A fitted model's guesses for possibly hypothetical materials (not first-principles results):

[ML-r²SCAN] Ta (space group Im-3m), dilute Mn solute: solution energy relative to the elemental solute = 0.27 eV
[ML-r²SCAN] a-SiO2/terbium oxide/a-HfO2 heterostructure (remark: a learned potential made the glass; this method failed a lab check; the HfO2 is largely crystalline): shift in threshold voltage = -0.410 V
[ML-r2SCAN+rVV10] Li2Tl3AgSe6 (space group P-62m, hexagonal): compression modulus = 44.2 GPa
[ML-GW (G₀W₀@r2SCAN)] Rb3B6O10Br (space group R3m): estimated VBM–CBM gap = 8.28 eV
[an ML model of the study of adsorption in HSE06+D4 (starting from r2SCAN's structures)] Y4Au9At27 (space group C2/m), (10-1) surface: H adsorption energy (HSE06+D4) = 0.09 eV
[ML-r²SCAN] NdSbO4 (space group I41/amd), (310) surface: γ_surf = 0.88 J m-2
[ML-r2SCAN+rVV10] ML MoSSe (Se side down)/Cu3Au (111): ideal work of separation (unrelaxed) = 0.75 J m-2
[ML-r2SCAN and r2SCAN+rVV10] Ba2SrTe3 (space group Immm, orthorhombic): ε_inf = 5.35